formula  symmetry  case  functional  result
KTmO2  P63/mmc  -  ML-r2SCAN meta-GGA  hole effective mass mh* in the (001) plane 2.37 m0
Sc5P4Se  Immm  (010) surface  ML-r2SCAN meta-GGA  mean in-plane tensile surface stress 1.78 N/m
BiSc6Se3  P21/m  -  ML-r2SCAN meta-GGA  imaginary part of the interband dielectric function at 0.5 eV 52
LaMo2Al4  I4/mmm  -  ML-r2SCAN meta-GGA  imaginary part of the interband dielectric function at 1 eV 30.1
MnWO3  P21/c  -  ML-r²SCAN+U  ΔE to next VB (same spin) 0.007 eV
Co5Al  C2/m  -  ML-r2SCAN meta-GGA  largest intraband plasma frequency 6.20 eV
TaRuIrPt  Pmmm  -  ML-r2SCAN meta-GGA  C44 228.2 GPa
Cs4CuTeO6  P-1  -  ML-HSE06 hybrid DFT  estimated direct gap Eg^dir 3.52 eV
GdRu4Si4  I41/acd  -  ML-r2SCAN meta-GGA  C66 100.0 GPa
Sc2Nb15VW12  P312  -  ML-r2SCAN meta-GGA  electrical resistivity times electron mean free path (ρ·λ) for transport along the best axis 7.9 ×10⁻¹⁶ Ω m²
Na4MgMoO6  P-1  -  ML-HSE06 hybrid DFT  estimated direct gap Eg^dir 4.08 eV
SrIn2Pd3  P4/mmm  -  ML-r2SCAN meta-GGA  400–700 nm absorption cross section per volume of a sphere in water in the small-particle limit 31.7 μm²/μm³